These calculated values have been blurred a little, so none is exact

Crystal; Space group; System; Method; Remark; Result
ordered zincblende In0.5Ga0.5As; P-4m2, no. 115; Cl_{i} diffusion, +1 charge state; approximate r²SCAN; -; migration barrier (within the (0 0 1) plane) 1.56 eV
hexagonal lanthanum(III) oxide; P-3m1, no. 164; Sc–vacancy pair moving on the La sublattice, -3 charge state; approximate r²SCAN; -; migration barrier (within the (0 0 1) plane) 2.11 eV
β-trisilicon tetranitride; P63/m, no. 176; Zn_{i} diffusion, +2 charge state; approximate HSE06; The lowest form's or the saddle's largest moves, in the smaller cell and then in HSE06, add up to over 0.8 Å, so HSE06's value is less sure; migration barrier (along [0 0 1]) 0.03 eV
GaP; F-43m; Si migration by the interstitial mechanism, zinc-blende, charge 0; approximate r²SCAN; -; migration barrier (in all three dimensions) 0.94 eV
bulk 2H-tungsten(IV) selenide; P63/mmc, no. 194; B_{i} diffusion, +1 charge state; approximate r²SCAN; -; migration barrier (within the (0 0 1) plane) 0.93 eV
ordered zincblende Si0.5Ge0.5; F-43m, no. 216; Mn_{i} diffusion, +1 charge state, unpaired electrons: 4; approximate HSE06; -; migration barrier (in all three dimensions) 0.37 eV
NiSi2; Fm-3m; Pd migration by the vacancy mechanism, fluorite-type, on Ni's site, paired with a vacancy of Ni; approximate r²SCAN; In r2SCAN the search met a form with two or more host atoms on other elements' sites, 2.0 eV under the path's top; migration barrier (in all three dimensions) 3.07 eV
zincblende zinc(II) sulfide; F-43m, no. 216; Ag_{i} diffusion, +1 charge state; approximate r²SCAN; -; migration barrier (in all three dimensions) 0.46 eV
monoclinic zirconium oxide; P21/c, no. 14; Be_{i} diffusion, +2 charge state; approximate r²SCAN; -; migration barrier (along [0 0 1]) 0.29 eV
Al2O3; C2/m; Fe migration by the interstitial mechanism, θ-phase, charge +3, unpaired electrons: 5; approximate HSE06; -; migration barrier (along [0 1 0]) 0.84 eV
β-gallia; C2/m, no. 12; C_{i} diffusion, neutral; approximate r²SCAN; -; migration barrier (along [0 1 0]) 1.52 eV
3C-carborundum; F-43m, no. 216; B–vacancy pair moving on the C sublattice, +1 charge state; approximate r²SCAN; -; migration barrier (in all three dimensions) 5.66 eV
zircon-type ZrSiO4; I41/amd, no. 141; Na_{i} diffusion, +1 charge state; approximate r²SCAN; -; migration barrier (along [0 0 1]) 0.07 eV
bixbyite yttrium(III) oxide; Ia-3, no. 206; N–vacancy pair moving on the O sublattice, -1 charge state; approximate r²SCAN; At the highest saddle the closed shell isn't the lowest electronic state; migration barrier (in all three dimensions) 2.43 eV
SrTiO3; I4/mcm; Au migration by the interstitial mechanism, tetragonal, charge +3; approximate r²SCAN; r2SCAN's barrier changed by -0.31 eV from the smaller supercell to the larger, so it may not be converged in the cell's size; migration barrier (in all three dimensions) 2.61 eV
HfSiO4; I41/amd; N migration by the interstitial mechanism, zircon-type, charge +3; approximate HSE06; -; migration barrier (in all three dimensions) 2.08 eV